Surrogate-model predictions for real and hypothetical materials

Calculations on Fm-3m HfN(100) on Cmcm DyCl3(010) with ML-r2SCAN+rVV10 with HSE06 band edges (remark: this method failed a lab check; 4f levels left out) yield a Schottky barrier to the conduction band of 0.25 eV.
Calculations on body-centered cubic Ta(110) on top of monoclinic Mg$_{3}$P$_{2}$O$_{8}$(011) with ML-r2SCAN+rVV10 with HSE06 band edges (remark: this method failed a lab check) yield a Schottky barrier to the conduction band of 2.53 eV.
Calculations on face-centered cubic Al(100) on top of monoclinic TaON(100) with ML-r2SCAN+rVV10 with HSE06 band edges (remark: this method failed a lab check) yield a Schottky barrier to the conduction band of 0.28 eV.
Calculations on D03 LaMg$_{3}$(111) on top of orthorhombic GeSe(100) with ML-r2SCAN+rVV10 with HSE06 band edges (remark: this method failed a lab check) yield a Schottky barrier to the conduction band of 0.33 eV.
With ML-r2SCAN+rVV10 with HSE06 band edges, we obtain for I41md NbP(001) on P4bm Ba2TiSi2O8(100) (remark: this method failed a lab check) a Schottky barrier to the conduction band of 1.22 eV.
With ML-r2SCAN+rVV10 with HSE06 band edges, we obtain for CsCl-type HoMg(111) on top of hexagonal MoTe$_{2}$(0001) (remark: this method failed a lab check; 4f levels left out) a Schottky barrier to the conduction band of 0.35 eV.
Calculations on tetragonal CoGa$_{3}$(001) on top of monoclinic Al$_{2}$O$_{3}$(100) with ML-r2SCAN+rVV10 with HSE06 band edges (remark: this method failed a lab check) yield a Schottky barrier to the conduction band of 2.33 eV.
With ML-r2SCAN+rVV10 with HSE06 band edges, we obtain for hexagonal YCu$_{5}$(10$\bar{1}$0) on top of cubic Y$_{2}$O$_{3}$(110) (remark: this method failed a lab check) a Schottky barrier to the conduction band of 1.22 eV.
With ML-r2SCAN+rVV10 with HSE06 band edges, we obtain for orthorhombic NiSi(111) on top of hexagonal AlN(11$\bar{2}$0) (remark: this method failed a lab check) a Schottky barrier to the conduction band of 2.68 eV.
With ML-r2SCAN+rVV10 with HSE06 band edges, we obtain for hexagonal YGa$_{2}$(10$\bar{1}$1) on top of tetragonal InGaP$_{2}$(112) [zincblende (110)] (remark: this method failed a lab check) a Schottky barrier to the conduction band of 0.78 eV.
With ML-r2SCAN+rVV10 with HSE06 band edges, we obtain for Fm-3m ScS(100) on F-43m ErAuSn(100) (remark: this method failed a lab check; 4f levels left out) a Schottky barrier to the conduction band of 0.17 eV.
Calculations on hexagonal BaAg$_{5}$(0001) on top of monoclinic ZrO$_{2}$(11$\bar{1}$) with ML-r2SCAN+rVV10 with HSE06 band edges (remark: this method failed a lab check) yield a Schottky barrier to the conduction band of 0.88 eV.
With ML-r2SCAN+rVV10 with HSE06 band edges, we obtain for Im-3m Cr(110) on Fm-3m SrTe(100) (remark: this method failed a lab check) a Schottky barrier to the conduction band of 0.19 eV.
Calculations on Pnma PtGe(001) on P63mc AlN(10-10) with ML-r2SCAN+rVV10 with HSE06 band edges (remark: this method failed a lab check) yield a Schottky barrier to the conduction band of 2.99 eV.
Calculations on I41/amd Sn(110) on P-3m1 CaZn2As2(0001), fit 2 with ML-r2SCAN+rVV10 with HSE06 band edges (remark: this method failed a lab check) yield a Schottky barrier to the conduction band of 1.09 eV.
Calculations on tetragonal TaMoN(001) on top of bixbyite Lu$_{2}$O$_{3}$(110) with ML-r2SCAN+rVV10 with HSE06 band edges (remark: this method failed a lab check) yield a Schottky barrier to the conduction band of 1.32 eV.